Machine-learning estimates, not calculations

According to ML-predicted r²SCAN+rVV10, bcc Nb(100) on a rhombohedral Al2O3(01-12) substrate (remark: this method failed a lab check: work of separation) has a work of separation (WoS) of 1.7 J/m2. According to ML-predicted r²SCAN+rVV10, cubic TaC(100) on a trigonal MgBe2N2(10-11) substrate (remark: this method failed a lab check: work of separation) has a work of separation (WoS) of 0.7 J/m2. At the ML-predicted r²SCAN+rVV10 level, hexagonal Ho(10-10) on an orthorhombic ZrPtGe(001) substrate shows a work of separation (WoS) of 3.7 J/m2. At the ML-predicted r²SCAN+rVV10 level, cubic ScSb(100) on a cubic RbI(100) substrate (remark: this method failed a lab check: work of separation) shows a work of separation (WoS) of 0.2 J/m2. According to ML-predicted r²SCAN+rVV10, cubic ScPt3(111) on a cubic NiMnSb(111) substrate has a work of separation (WoS) of 3.5 J/m2. According to ML-predicted r²SCAN+rVV10, tetragonal SnO2(100) on a sulvanite-type Cu3VSe4(110) substrate has a work of separation (WoS) of 0.8 J/m2. According to ML-predicted r²SCAN+rVV10, fcc Al(100) on a trigonal MgAl2C2(0001) substrate (remark: this method failed a lab check: work of separation) has a work of separation (WoS) of 1.4 J/m2. According to ML-predicted r²SCAN+rVV10, half-Heusler YNiSb(100) on a zinc-blende AlSb(110) substrate has a work of separation (WoS) of 1.3 J/m2. At the ML-predicted r²SCAN+rVV10 level, orthorhombic V3B4(110) on a hexagonal Ti(10-10) substrate shows a work of separation (WoS) of 4.9 J/m2. According to ML-predicted r²SCAN+rVV10, Pm-3m MgPd(100) on Fm-3m Rb2Se(110) (remark: this method failed a lab check: work of separation) has a work of separation (WoS) of 1 J/m2. At the ML-predicted r²SCAN+rVV10 level, bcc W(100) on a cubic TmAu(110) substrate shows a work of separation (WoS) of 3.5 J/m2. According to ML-predicted r²SCAN+rVV10, Pm-3m CoGa(110) on Cmcm HfGe2(021) has a work of separation (WoS) of 2.4 J/m2. According to ML-predicted r²SCAN+rVV10, cubic Ir(110) on a hexagonal LaCu2(10-10) substrate has a work of separation (WoS) of 4.7 J/m2. At the ML-predicted r²SCAN+rVV10 level, I-43d Cu15Si4(100) on Fm-3m LaSb(100) shows a work of separation (WoS) of 1.7 J/m2. At the ML-predicted r²SCAN+rVV10 level, rhombohedral Pd20Te7(01-12) on a TiSi2(111) (Fddd) substrate shows a work of separation (WoS) of 2.8 J/m2. According to ML-predicted r²SCAN+rVV10, cubic ZrB12(100) on a tetragonal Zr3GeO8(001) substrate (remark: this method failed a lab check: work of separation) has a work of separation (WoS) of 2.4 J/m2. At the ML-predicted r²SCAN+rVV10 level, tetragonal Mo5Si3(110) on a cubic FeCo(110) substrate shows a work of separation (WoS) of 4.4 J/m2. According to ML-predicted r²SCAN+rVV10, fluorite-type PrH2(110) on an orthorhombic SrNbO3(100) substrate has a work of separation (WoS) of 2.1 J/m2. According to ML-predicted r²SCAN+rVV10, orthorhombic LaRh(001) on a rhombohedral TlSbTe2(0001) substrate (remark: this method failed a lab check: work of separation) has a work of separation (WoS) of 1.2 J/m2. At the ML-predicted r²SCAN+rVV10 level, WC-type MoP(10-11) on an orthorhombic Rh2S3(010) substrate (remark: this method failed a lab check: work of separation) shows a work of separation (WoS) of 2.3 J/m2. According to ML-predicted r²SCAN+rVV10, hexagonal C(0001) on an orthorhombic In4Te3(010) substrate (remark: this method failed a lab check: work of separation) has a work of separation (WoS) of 0.2 J/m2. According to ML-predicted r²SCAN+rVV10, hcp Tl(10-10) on a tetragonal Si3Ge(110) [diamond structure (100)] substrate (remark: this method failed a lab check: work of separation) has a work of separation (WoS) of 1.3 J/m2. According to ML-predicted r²SCAN+rVV10, cubic C(111) on a rock-salt NaI(100) substrate has a work of separation (WoS) of 0.4 J/m2. According to ML-predicted r²SCAN+rVV10, kagome CoSn(10-10) on a Td-WTe2(001) substrate has a work of separation (WoS) of 0.9 J/m2.